# Learned estimates of DFT results for real and hypothetical materials (not calculations)

[ML-r2SCAN] Sb on AlGaN2(0001): interfacial energy = 1.32 J/m²